Q: What does ML-r2SCAN+rVV10 with HSE06 band edges give for Cmcm Zr3AlN(001) on P-3m1 CaMg2N2(0001) (remark: this method failed a lab check)?
A: The n-type barrier height is 1.45 eV.

Q: What does ML-DFT (r2SCAN) give for ZrPd4Zn3 [R-3m]?
A: The estimated energy gap is 0.00 eV.

Task: estimate the ML-r2SCAN with HSE06 band edges result for a phosphorus antisite on the silicon site in BeSiP2 [P-4m2, no. 115] (remark: further charges may be stable).
Answer: charge-state transition level (1+/0) referenced to the VBM 1.45 eV

Q: What does ML-DFT (r2SCAN) give for Ge2SiO6 [C2/c] (at 300 K)?
A: The isotopically pure lattice thermal conductivity is 2.19 W m-1 K-1.

Task: estimate the ML-DFT (r2SCAN) result for N in the Al matrix (T = 650 K).
Answer: grain boundary segregation free energy -0.34 eV

Q: What does ML-DFT (r2SCAN) give for Ca3LaP3 [P213, no. 198]?
A: The isotope-pure κph at room temperature, averaged over directions (BTE, r2SCAN) is 2.11 W m-1 K-1.

Q: What does ML-DFT (r2SCAN) give for the RbCuCdF6 (3 0 1) surface [Imma, no. 74]?
A: The γ_surf is 0.49 J/m^2.

Task: estimate the ML-hybrid DFT (HSE06) result for Pt17W2O52 [P2/m, no. 10].
Answer: estimated energy gap 0.00 eV